{"formula": "ErZn12/ZnO (000-1) metal-semiconductor junction", "xc": "ML-DFT-r2SCAN", "interfacial energy [J/m^2]": -0.2}
{"formula": "amorphous Sr0.51K0.26P0.23O1.215", "xc": "ML-DFT-r2SCAN", "remark": "a learned potential made the glass", "low-frequency dielectric constant": 10}
{"formula": "Mo3N2", "sg": "R-3m", "case": "N vacancy diffusion, path: the easiest", "xc": "ML-r2SCAN on a learned potential's paths", "Em [eV]": 2.4}
{"formula": "CuMg2Pd3 (11-20)", "sg": "P-3m1", "xc": "ML-DFT-r2SCAN", "electron work function [eV]": 4.3}
{"formula": "CeMn2O8U", "sg": "I-4", "xc": "ML-r2SCAN+U", "bulk elastic modulus [GPa]": 166}
{"formula": "Te2Pt7In12", "sg": "P-62m", "case": "(0001) surface", "xc": "an ML model of the study of adsorption in HSE06 (starting from r2SCAN's structures)", "E_ads(F) from HSE06 [eV]": 0.0}
{"formula": "BiCsMgSe3", "sg": "Cmcm", "xc": "ML-DFT-r2SCAN", "bulk elastic modulus [GPa]": 24}
{"formula": "BaGa2O14P4", "sg": "C2", "xc": "ML-r2SCAN+U", "remark": "without LO-TO splitting", "maximum zone-center phonon frequency (no LO-TO splitting) [cm^-1]": 1226}
{"formula": "BCo2Fe2La (20-1)", "sg": "P-1", "xc": "an ML model of the study of adsorption in HSE06 (starting from r2SCAN's structures)", "E_ads(F) from HSE06 [eV]": -2.1}
{"formula": "tugarinovite-structured MoO2 (100)/In (101) interface", "xc": "ML-r2SCAN+rVV10", "remark": "this method failed a lab check", "work of separation [J/m^2]": 0.9}
{"formula": "fluorite-structured NiSi2 (111)/CoAl (110) interface", "xc": "ML-r2SCAN+rVV10", "remark": "this method failed a lab check", "work of separation [J/m^2]": 3.0}
{"formula": "Al2Bi2Hf3Ta", "sg": "P3m1", "xc": "ML-DFT (LDA)", "enthalpy of formation [eV per atom]": -0.2}
{"formula": "amorphous Se75Mg25 oxynitride with 32% N", "xc": "an ML model of a learned potential", "mass density ρm [g/cm^3]": 3.7}
{"formula": "KHLa4O4N2", "sg": "P1", "xc": "ML-DFT-r2SCAN", "remark": "without LO-TO splitting", "maximum zone-center phonon frequency (no LO-TO splitting) [cm^-1]": 2232}
{"formula": "Eu2S3", "sg": "Ia-3", "xc": "ML-r2SCAN+rVV10", "enthalpy of formation [eV per atom]": -2.0}
{"formula": "Au2CuO4", "sg": "Fddd", "xc": "ML-DFT-HSE06", "ε∞": 5.9}